Machine-learning estimates, not calculations

ML-predicted HSE06 gives Ba on Ga's site next to Be on Ga's site in wurtzite GaN in P63mc (remark: shallow levels aren't counted) a trap level E_t − E_v (−1/−2) of 1.87 eV.
surrogate HSE06 predicts that Nbᵢ migration in zincblende GaP (q = +1) has a migration barrier of 1.45 eV.
ML-HSE06 gives the complex formed by molybdenum replacing silicon and phosphorus replacing hafnium in hafnon (HfSiO₄) a binding energy of the complex ((Mo_Si–P_Hf)⁻⁴ from Mo_Si⁻¹ + P_Hf⁻³, energy cost of separating the pair) of 0.89 eV.
surrogate HSE06 gives Seᵢ migration in zincblende BAs (q = 0) a migration barrier of 1.63 eV.
ML-predicted HSE06 predicts that the complex formed by carbon replacing aluminum and chromium at an interstitial site in corundum (Al₂O₃) has a binding energy of the complex ((C_Al–Crᵢ)⁺³ from C_Al⁺¹ + Crᵢ⁺², energy cost of separating the pair) of 1 eV.
surrogate HSE06 predicts that Sr on Zr's site next to interstitial Li in monoclinic ZrO2 in P21/c (remark: shallow levels aren't counted) has a trap level E_t − E_v (+1/−1) of 1.16 eV.
surrogate r²SCAN gives Cuᵢ migration in wurtzite BeO (q = +2) a migration barrier of 0.88 eV.
estimated r²SCAN predicts that diffusion of the Sb_Ni-Vac_Ni complex in orthorhombic NiSi has a migration barrier of 2.42 eV.